Output of a DFT surrogate for real and hypothetical materials (not calculations)

Within ML-r2SCAN, Pb dissolved in Rh at 450 K is found to have a grain-boundary segregation free energy ΔG_seg of -0.9 eV. Within ML-r2SCAN, Ti dissolved in Rh at 550 K is found to have a grain-boundary segregation free energy ΔG_seg of -0.2 eV. Within ML-r2SCAN, Tc dissolved in Cu at 750 K is found to have a grain-boundary segregation free energy ΔG_seg of -0.3 eV. Os dissolved in Mo at 900 K was studied in ML-r2SCAN, where its grain-boundary segregation free energy ΔG_seg equals -0.9 eV. N dissolved in Cu at 400 K was studied in ML-r2SCAN, where its grain-boundary segregation free energy ΔG_seg equals -0.7 eV. H dissolved in Al at 900 K was studied in ML-r2SCAN, where its grain-boundary segregation free energy ΔG_seg equals -0.2 eV. Within ML-r2SCAN, Ir in Ti at 600 K is found to have a grain-boundary segregation free energy ΔG_seg of -0.5 eV. Pb dissolved in Ti at 650 K was studied in ML-r2SCAN, where its grain-boundary segregation free energy ΔG_seg equals -0.3 eV. Cd dissolved in Pd at 600 K was studied in ML-r2SCAN, where its grain-boundary segregation free energy ΔG_seg equals -0.1 eV. Within ML-r2SCAN, Os dissolved in Pd at 600 K is found to have a grain-boundary segregation free energy ΔG_seg of -0.2 eV. La dissolved in Al at 500 K was studied in ML-r2SCAN, where its grain-boundary segregation free energy ΔG_seg equals -1.8 eV. Tl dissolved in Rh at 400 K was studied in ML-r2SCAN, where its grain-boundary segregation free energy ΔG_seg equals -0.8 eV. Within ML-r2SCAN, Ga dissolved in Al at 550 K is found to have a grain-boundary segregation free energy ΔG_seg of -0.2 eV. Within ML-r2SCAN, Zn dissolved in Pd at 700 K is found to have a grain-boundary segregation free energy ΔG_seg of -0.1 eV. Ba dissolved in W at 500 K was studied in ML-r2SCAN, where its grain-boundary segregation free energy ΔG_seg equals -3.1 eV.